crystal & space group & system & functional & E_vac − E_VBM [eV] \\
\hline
RbBaBr3 & Pnma & (100)-oriented surface, from the bulk band edges & ML-r2SCAN+rVV10 & 7.11 \\
Ba2TlO3F & P4/nmm & (001)-oriented surface, from the bulk band edges & ML-HSE06 & 4.15 \\
LaH3 & P63/mmc & (10-10) surface, from the bulk band edges & ML-HSE06 & 3.36 \\
NaCaBiMoO6 & P21 & (001)-oriented surface, from the bulk band edges & ML-r2SCAN & 5.45 \\
Mg2FeTaO6 & P21/m & (100)-oriented surface, from the bulk band edges & ML-r2SCAN+U & 6.29 \\
Li4PbPdO6 & C2 & (100)-oriented surface, from the bulk band edges & ML-r2SCAN & 6.00 \\
Ac3NS3 & Pnma & (010) surface, from the bulk band edges & ML-r2SCAN & 4.46 \\
Co2InAlO6 & P63/mcm & (10-12)-oriented surface, from the bulk band edges & ML-r2SCAN & 6.72 \\